Estimates for ideal, clean interfaces

Formula	Functional	Remark	Result
Pd(111) on Ta3N5(011) (pseudobrookite structure)	ML-r2SCAN+rVV10	this method failed its lab check	interface separation energy 1.8 J/m^2
CoAl(110) in contact with C-terminated Ti3AlC(001) (antiperovskite type)	ML-r2SCAN+rVV10	this method has passed no lab check, and failed one on pairs that react	interface separation energy 3.4 J/m^2
Ag(001) in contact with RuO2(100) (rutile type)	ML-r2SCAN+rVV10	this method has passed no lab check, and failed one on pairs that react	interface separation energy 1.3 J/m^2
Sr2Ru3O10(100) (C2/m)/ScPO4(100) (I41/amd) junction	ML-r2SCAN+rVV10	this method failed a lab check: work of separation	work of separation per unit area 0.8 J/m^2
Mo3Al2C(110) (P4132)/Li(110) (Im-3m) junction	ML-r2SCAN+rVV10	-	work of separation per unit area 2.4 J/m^2
Fe(100) (Im-3m)/ZrSi2(010) (Cmcm) junction	ML-r2SCAN+rVV10	-	work of separation per unit area 4.4 J/m^2
NiSi2(110) (Fm-3m)/ZrB2(0001) (P6/mmm) junction	ML-r2SCAN+rVV10	-	work of separation per unit area 4 J/m^2
Fm-3m YH2(110) on P42/mnm TaO2(100)	ML-r2SCAN+rVV10	-	work of separation per unit area 1.9 J/m^2